Surrogate-model predictions

{"formula": "P6/mmm LaGa2(0001) on P63mc ZnS(10-10)", "xc": "ML-predicted r²SCAN+rVV10", "remark": "this method failed a lab check: work of separation", "work of separation [J/m2]": 1.78}
{"formula": "rhombohedral LaCuO3(11-20) on a hexagonal Hf5Ge3(10-10) substrate", "xc": "ML-predicted r²SCAN+rVV10", "work of separation [J/m2]": 6.35}
{"formula": "tetragonal FePt(100) on a B2 TiRe(110) substrate", "xc": "ML-predicted r²SCAN+rVV10", "work of separation [J/m2]": 4.73}
{"formula": "tetragonal Sn(101) on a trigonal TiS2(0001) substrate", "xc": "ML-predicted r²SCAN+rVV10", "remark": "this method failed a lab check: work of separation", "work of separation [J/m2]": 0.76}
{"formula": "Pbam Ru5Si3(010) on Fm-3m ScSe(100)", "xc": "ML-predicted r²SCAN+rVV10", "work of separation [J/m2]": 2.68}
{"formula": "Pm-3m CoGa(110) on P4/mmm SrNb4O6(001)", "xc": "ML-predicted r²SCAN+rVV10", "work of separation [J/m2]": 1.49}
{"formula": "C2221 Y3TaO7(100) on Fm-3m Xe(110)", "xc": "ML-predicted r²SCAN+rVV10", "work of separation [J/m2]": 0.2}
{"formula": "Fd-3m Ti2C(111) on P-3m1 Nd2O3(0001)", "xc": "ML-predicted r²SCAN+rVV10", "remark": "this method failed a lab check: work of separation", "work of separation [J/m2]": 2.53}
{"formula": "P63/mmc Ti2AlN(10-10) on I41/amd ScPO4(100)", "xc": "ML-predicted r²SCAN+rVV10", "remark": "this method failed a lab check: work of separation", "work of separation [J/m2]": 0.65}
{"formula": "Im-3m Ta(100) on P21/c Ag2SiS3(001)", "xc": "ML-predicted r²SCAN+rVV10", "remark": "this method failed a lab check: work of separation", "work of separation [J/m2]": 2.9}
{"formula": "hexagonal Nb3Se4(10-10) on a bcc Nb(100) substrate", "xc": "ML-predicted r²SCAN+rVV10", "work of separation [J/m2]": 2.26}
{"formula": "antifluorite Li2O(111) on a rhombohedral ZnGeO3(0001) substrate", "xc": "ML-predicted r²SCAN+rVV10", "work of separation [J/m2]": 1.13}
{"formula": "tetragonal Pt3Ge(101) on a rhombohedral AlF3(10-11) substrate", "xc": "ML-predicted r²SCAN+rVV10", "remark": "this method failed a lab check: work of separation", "work of separation [J/m2]": 0.39}
{"formula": "cubic TiRu(100) on a tetragonal CdZnTe2(112) [zincblende (110)] substrate", "xc": "ML-predicted r²SCAN+rVV10", "remark": "this method failed a lab check: work of separation", "work of separation [J/m2]": 2.21}
{"formula": "C15 MgCu2(100) on a trigonal Co2AlSi2(0001) substrate", "xc": "ML-predicted r²SCAN+rVV10", "work of separation [J/m2]": 2.7}
{"formula": "R-3c Al2O3(0001) on Fm-3m PbTe(111)", "xc": "ML-predicted r²SCAN+rVV10", "work of separation [J/m2]": 0.93}
{"formula": "tetragonal Y2BiO2(103) on a CsCl-type NdCd(110) substrate", "xc": "ML-predicted r²SCAN+rVV10", "work of separation [J/m2]": 1.43}
{"formula": "rock-salt TbAs(100) on a rhombohedral GeTe(11-20) substrate", "xc": "ML-predicted r²SCAN+rVV10", "remark": "this method failed a lab check: work of separation", "work of separation [J/m2]": 0.57}
{"formula": "cubic LiZn(111) on a tetragonal GeO2(100) substrate", "xc": "ML-predicted r²SCAN+rVV10", "remark": "this method failed a lab check: work of separation", "work of separation [J/m2]": 1.17}
{"formula": "Ag(001) on a N-ended ε-TaN-type TaN(11−21) substrate", "xc": "ML-predicted r²SCAN+rVV10", "remark": "this method has passed no lab check, and failed one on pairs that react", "work of separation [J/m2]": 1.68}
{"formula": "CoAl(110) on a NiGe(210) substrate", "xc": "ML-predicted r²SCAN+rVV10", "remark": "this method has passed no lab check, and failed one on pairs that react", "work of separation [J/m2]": 2.79}
{"formula": "I4/mmm In(101) on P-3m1 Nd2O2Se(0001)", "xc": "ML-predicted r²SCAN+rVV10", "remark": "this method failed a lab check: work of separation", "work of separation [J/m2]": 0.64}
{"formula": "cubic C(100) on a rhombohedral GaF3(01-12) substrate", "xc": "ML-predicted r²SCAN+rVV10", "work of separation [J/m2]": 0.6}
{"formula": "tetragonal TaAs(103) on a rhombohedral RbHoSe2(10-14) substrate", "xc": "ML-predicted r²SCAN+rVV10", "remark": "this method failed a lab check: work of separation", "work of separation [J/m2]": 0.45}